Rough figures, taken from calculations and perturbed at random.

For AlSb(110) [F4̄3m] on a MgF₂(110) [P4₂/mnm] substrate, we find the approximate r²SCAN+rVV10 with HSE06 band edges conduction offset (film less substrate) to be -1.28 eV.
Note on interstitial C diffusion in hcp Ti (P6₃/mmc, No. 194): migration barrier (within the (0 0 1) plane) with approximate r2SCAN is 1.73 eV.
The approximate HSE06+SOC prediction for the segregation energy from the bulk of As for Ge in plane 3 (site 2, with 3 Ge and 1 Si as neighbours) at a contact of amorphous Ni0.50(Si,Ge)0.50 on Si0.5Ge0.5, sample 3 is about -1.04 eV.
In the case of interstitial Pt diffusion in bulk 2H-MoS₂ (P6₃/mmc, No. 194, charge state 0) (remark: r2SCAN's barrier changed by -0.10 eV from the smaller supercell to the larger, so it may not be converged in the cell's size), the migration barrier (within the (0 0 1) plane) from approximate r2SCAN is 1.11 eV.
In approximate r²SCAN (VASP, relaxed), the shift of the electron barrier associated with the boron impurity occupying silicon site 1 in plane 1, surrounded by 4 Si, at an amorphous Y₀.₃₃Si₀.₆₇ contact on silicon (sample 4) is 0.37 eV.
Question: For Cu Σ7(111) twist GB + 2 vacancies (large-volume site and small-volume site), what is the segregation energy per defect in approximate LDA (VASP, on a learned potential's structure)? Answer: -0.77 eV.
For the hole barrier from the first layer into the second for Hg0.625Zn0.375S0.3125Se0.6875/Hg0.4375Mg0.5625S0.9375Se0.0625 on InP(001), the approximate HSE06+SOC value is about 0.74 eV.
